Machine-learning estimates, not calculations

When a TcP3(100) (Pnma)/Cr2O3(10-11) (R-3c) junction is calculated with ML-predicted r2SCAN+rVV10, the work of separation is 1.88 J/m².
We ran ML-predicted r2SCAN+rVV10 on a LaPd3(100) (Pm-3m)/KAuO2(010) (Pmmm) junction (remark: this method failed a lab check: work of separation) and found that its work of separation is 0.4 J/m².
When a Mo(110) (Im-3m)/FeRh(111) (Pm-3m) junction is calculated with ML-predicted r2SCAN+rVV10, the work of separation is 4.58 J/m².
When a ZnSiAs2(101) (I-42d)/CuInS2(101) (I-42d) junction is calculated with ML-predicted r2SCAN+rVV10, the work of separation is 0.91 J/m².
When a MnBi(10-10) (P6_3/mmc)/ZnSe2(100) (Pa-3) junction is calculated with ML-predicted r2SCAN+rVV10 (remark: this method failed a lab check: work of separation), the work of separation is 1.16 J/m².
We ran ML-predicted r2SCAN+rVV10 on a PtSi(100) (Pnma)/Ni3Se2(01-12) (R32) junction and found that its work of separation is 2.02 J/m².
We ran ML-predicted r2SCAN+rVV10 on a LaPb3(100) (Pm-3m)/Fe3Al2Si4(010) (Cmcm) junction and found that its work of separation is 2.06 J/m².
We ran ML-predicted r2SCAN+rVV10 on a BeO(10-10) (P6_3mc)/BaO2(110) (I4/mmm) junction and found that its work of separation is 0.84 J/m².
When a Ni(100) (Fm-3m)/LiCoO2(0001) (R-3m) junction is calculated with ML-predicted r2SCAN+rVV10 (remark: this method failed a lab check: work of separation), the work of separation is 1.01 J/m².
We ran ML-predicted r2SCAN+rVV10 on a PdSi(101) (Pnma)/Ti2AlC(0001) (P6_3/mmc) junction and found that its work of separation is 4.06 J/m².
We ran ML-predicted r2SCAN+rVV10 on a CoAl2O4(100) (Fd-3m)/BaSnO3(100) (Pm-3m) junction and found that its work of separation is 2.18 J/m².
We ran ML-predicted r2SCAN+rVV10 on a Ni3Si(100) (Pm-3m)/RuO2(100) (P4_2/mnm) junction and found that its work of separation is 2.96 J/m².